Estimated by a model fitted to DFT

According to surrogate r2SCAN+rVV10, Fd-3m ZrMo2(111) with a P6/mmm NbAu2(10-10) overlayer has a work of separation of 5.5 J/m². According to surrogate r2SCAN+rVV10, Fd-3m HfW2(100) with a P21/m zirconium tritelluride (001) overlayer has a work of separation of 2.3 J/m². According to surrogate r2SCAN+rVV10, P42/mnm magnesium fluoride (110) with an I41md niobium phosphide (103) overlayer (remark: this method failed a lab check: work of separation) has a work of separation of 0.4 J/m². According to surrogate r2SCAN+rVV10, R-3m PdCoO2(01-12) with a F-43m NiMnSb(100) overlayer has a work of separation of 2.6 J/m². According to surrogate r2SCAN+rVV10, I4/mcm copper dialuminide (110) with an I4/mmm TiGa3(101) overlayer has a work of separation of 2.5 J/m². According to surrogate r2SCAN+rVV10, yttrium(0001) in contact with hafnium oxide (101) (tetragonal zirconia structure) (remark: this method failed a lab check: a work of adhesion's change between two substrates) has a work of separation of 2.1 J/m². At the surrogate r2SCAN+rVV10 level, Fddd silver sulfate (011) with a Pm-3m scandium fluoride (110) overlayer shows a work of separation of 1 J/m². According to surrogate r2SCAN+rVV10, P63/mcm Hf5Si3(0001) on R-3m As(0001) has a work of separation of 2.9 J/m². According to surrogate r2SCAN+rVV10, Im-3m niobium(110) with an I4/mcm dihafnium silicide (101) overlayer has a work of separation of 3.8 J/m². At the surrogate r2SCAN+rVV10 level, F-43m cadmium telluride (110) with a Pm-3m LuMg(110) overlayer (remark: this method failed a lab check: work of separation) shows a work of separation of 1.5 J/m². According to surrogate r2SCAN+rVV10, cerium(001) in contact with lanthanum scandate (001) (orthorhombic perovskite structure) (remark: this method failed a lab check: a work of adhesion's change between two substrates) has a work of separation of 1.7 J/m². At the surrogate r2SCAN+rVV10 level, Ti(0001) on YB2(10−11) (aluminium diboride structure) (remark: this method has passed no lab check, and failed one on pairs that react) shows a work of separation of 3.5 J/m². According to surrogate r2SCAN+rVV10, Pbam Ru5Si3(010) on P6/mmm YSi2(11-20) has a work of separation of 3.5 J/m². At the surrogate r2SCAN+rVV10 level, Fm-3m rubidium hexachloroplumbate (111) with a R-3m KHoS2(0001) overlayer shows a work of separation of 0.5 J/m². At the surrogate r2SCAN+rVV10 level, Fm-3m potassium telluride (111) with a Pm-3m YPt3(111) overlayer (remark: this method failed a lab check: work of separation) shows a work of separation of 0.9 J/m². At the surrogate r2SCAN+rVV10 level, P63/mmc technetium(0001) with a P21/m Pt6Si5(001) overlayer shows a work of separation of 4.4 J/m². At the surrogate r2SCAN+rVV10 level, R-3m sodium lutetium sulfide (10-14) with a P21/m Bi2In4S9(100) overlayer shows a work of separation of 0.5 J/m². According to surrogate r2SCAN+rVV10, P4/mmm FeNi(101) on P41212 TeO2(101) (remark: this method failed a lab check: work of separation) has a work of separation of 1.9 J/m². At the surrogate r2SCAN+rVV10 level, Cmme Pb2OClF(010) with a C2/c lithium orthotantalate (001) overlayer shows a work of separation of 0.4 J/m². At the surrogate r2SCAN+rVV10 level, F-43m lithium zinc nitride (110) with a Pm-3n tungsten(110) overlayer (remark: this method failed a lab check: work of separation) shows a work of separation of 3.6 J/m². At the surrogate r2SCAN+rVV10 level, Pm-3m TiRu(100) on Fm-3m PbS(100) (remark: this method failed a lab check: work of separation) shows a work of separation of 2.7 J/m². At the surrogate r2SCAN+rVV10 level, Cmcm chromium monoboride (010) with a P-3m1 dititanium oxide (0001) overlayer shows a work of separation of 5.6 J/m². According to surrogate r2SCAN+rVV10, Fd-3m germanium(111) with a P4/mbm Nb3Si2(100) overlayer (remark: this method failed a lab check: work of separation) has a work of separation of 2.8 J/m². According to surrogate r2SCAN+rVV10, P4/nmm TaMoN(001) with a Cmcm Pd3S(110) overlayer has a work of separation of 1.9 J/m².